Estimated by a model fitted to DFT

{"compound": "hexagonal La2O3", "system": "carbon on the lanthanum site next to calcium on the lanthanum site", "method": "surrogate HSE06", "remark": "shallow levels aren't counted", "0/-4 thermodynamic level (from VBM) [eV]": 4.15}
{"compound": "wurtzite GaN", "system": "one Cu atom in an interstitial position and Re on the Ga sublattice on neighbouring sites", "method": "ML-estimated HSE06", "binding energy (positive if they attract) (between neutral defects) [eV]": 1.5}
{"compound": "orthorhombic Si2N2O", "system": "vacancy on the O sublattice next to one N atom in an interstitial position", "method": "ML-HSE06", "binding energy (positive if they attract) (v_O(0) + N_i(+1) → v_O–N_i(+1)) [eV]": 3.17}
{"compound": "cubic BN", "system": "Li_B substitutional defect paired with Ti at a site normally held by B at nearest-neighbour distance", "method": "ML-HSE06", "remark": "shallow levels aren't counted", "energy of the +1/0 transition above the valence band top [eV]": 0.65}
{"compound": "diamond", "system": "nearest-neighbor pair of interstitial carbon and substitutional antimony on the carbon sublattice", "method": "ML-estimated HSE06", "binding energy (positive if they attract) (Sb_C(+1) + C_i(-1) → Sb_C–C_i(0)) [eV]": 3.81}
{"compound": "monoclinic HfO2", "space_group": "P21/c", "system": "Lu on Hf's site next to Sn on Hf's site", "method": "ML-estimated HSE06", "remark": "shallow levels aren't counted", "-1/-3 level relative to the VBM [eV]": 4.73}
{"compound": "m-ZrO2", "system": "Li on Zr's site next to interstitial K", "method": "ML-HSE06", "fixed-charge binding energy for Li_Zr(-1) + K_i(+1) → Li_Zr–K_i(0) [eV]": 1.35}
{"compound": "4H-SiC", "system": "Ti substituting for Si beside a Ca_C substitution", "method": "ML-estimated HSE06", "charge-conserving binding energy for Ca_C(+3) + Ti_Si(0) → Ca_C–Ti_Si(+3) [eV]": 1.01}